Surrogate-model predictions

interface between Ga(010) and NbB(010) (CrB structure) / ML-estimated r2SCAN+rVV10 (remark: this method has passed no lab check, and failed one on pairs that react) / interfacial cleavage energy: 3.35 J m⁻²
Ba(110) on V-ended VB2(0001) (aluminium diboride structure) / ML-estimated r2SCAN+rVV10 (remark: this method has passed no lab check, and failed one on pairs that react) / interfacial cleavage energy: 1.79 J m⁻²
orthorhombic BaPd(010) on an orthorhombic BaGeO3(001) substrate / ML-estimated r2SCAN+rVV10 (remark: this method failed a lab check: work of separation) / work of separation (WoS): 0.78 J m⁻²
P4/mmm MnAl(001) on P6322 BaAl2O4(0001) / ML-estimated r2SCAN+rVV10 (remark: this method failed a lab check: work of separation) / work of separation (WoS): 1.57 J m⁻²
interface between Mg(0001) and Si-terminated La2SiO5(010) (X1 oxyorthosilicate structure) / ML-estimated r2SCAN+rVV10 (remark: this method failed a lab check: a work of adhesion's change between two substrates) / interfacial cleavage energy: 0.73 J m⁻²
hexagonal YB2(11-20) on a hexagonal CuScO2(10-10) substrate / ML-estimated r2SCAN+rVV10 (remark: this method failed a lab check: work of separation) / work of separation (WoS): 1.32 J m⁻²
cubic LaSn3(110) on a hexagonal Tm(0001) substrate / ML-estimated r2SCAN+rVV10 / work of separation (WoS): 2.48 J m⁻²
Ni(001) on ZrSiO4(101) (zircon structure) / ML-estimated r2SCAN+rVV10 (remark: this method failed a lab check: a work of adhesion's change between two substrates) / interfacial cleavage energy: 1.53 J m⁻²
trigonal Ni2In3(01-11) on a rhombohedral Ti8C5(01-12) substrate / ML-estimated r2SCAN+rVV10 / work of separation (WoS): 2.9 J m⁻²
C15 YRh2(110) on a hcp Os(10-10) substrate / ML-estimated r2SCAN+rVV10 / work of separation (WoS): 4.6 J m⁻²
P4/mmm FePt(001) on P42/mnm CrO2(100) / ML-estimated r2SCAN+rVV10 / work of separation (WoS): 2.73 J m⁻²
hexagonal LiO(10-10) on an orthorhombic BaZnF4(010) substrate / ML-estimated r2SCAN+rVV10 / work of separation (WoS): 0.4 J m⁻²